Surrogate-model predictions for possibly hypothetical materials:

ML-r²SCAN run on monoclinic BaCuSi [C2/m] finished: visible light transmission (VLT) through a 10 nm film = 44 %
ML-r²SCAN run on orthorhombic YMnH4 [Cmcm] finished: largest spin magnetic moment in an atom-centered sphere = 3.0 μ_B